Predictions of a model fitted to DFT for known or invented materials (not simulated directly).

1. F-43m InSb(110) on Pm-3m PbTiO3(110): ML-r²SCAN+rVV10 with HSE06 band edges ΔEv (film relative to the substrate) 2.19 eV
2. Gd₃Si₅ contact to InAs (100): ML-r²SCAN with HSE06 band edges (remark: this method failed a lab check; 4f levels left out) electron barrier height -0.59 eV
3. 1L-WS₂ covered by Hf₀.₇In₀.₃O₁.₈₅: ML-r²SCAN with hybrid band edges (remark: a learned potential made the glass; this method failed a lab check) ΔEc (insulator minus the semiconductor) 0.79 eV
4. monoclinic ScBi₃S₆(101̄) surface (P2₁/m), from the bulk band edges: ML-HSE06 IP 5.37 eV
5. orthorhombic Ir₅Zr₃ (Cmmm): ML-r2SCAN elastic shear modulus 105 GPa
6. cubic Be₂C (111)/rhombohedral InSe (0001) interface: ML-r²SCAN+rVV10 with HSE06 band edges ΔEv (film relative to the substrate) 1.25 eV
7. tetragonal In₂Au₆Cu(201) surface (P4₂/mnm): ML-r2SCAN E_vac − EF 4.70 eV
8. Si₀.₆₈Al₀.₃₂O₀.₉₆N₀.₅₉ glass: ML-r2SCAN (remark: a learned potential made the glass) formation energy E_f -2.18 eV per atom
9. monoclinic Sn₂Ga₂Te₇(112̄) surface (C2/c): ML-r2SCAN IP 5.24 eV
10. Y₂O₃-ZrO₂-Nb₂O₅ glass (34.7 mol% ZrO₂ and 9.9 mol% Nb₂O₅, balance Y₂O₃): ML-r²SCAN with HSE06's shift (remark: a learned potential made the glass; this method failed a lab check) predicted optical band gap (Tauc) 4.65 eV
11. orthorhombic InAu₆Co (Amm2): ML-r2SCAN plasma frequency 4.61 eV
12. Al₂O₃-TiO₂-SiO₂ glass (34.2 mol% Al₂O₃ and 25.5 mol% SiO₂, balance TiO₂): ML-r²SCAN+rVV10 (remark: a learned potential made the glass) volumetric mass density 3.20 g/cm^3
13. hexagonal PbPtNd(112̄1) surface (P6̄2m): ML-RPBE adsorption energy of atomic sulfur at the GGA-RPBE level -1.75 eV
14. TaPt₂ contact to InGaAs₂ (110): ML-r2SCAN areal energy density of the interface 0.99 J/m²
15. monoclinic Pt₇Ni₂Co(011) surface (P2/m): ML-RPBE adsorption energy of atomic nitrogen at the GGA-RPBE level 0.44 eV
16. trigonal palladium difluoride (P3₁21): ML-r2SCAN me* 3.7 m0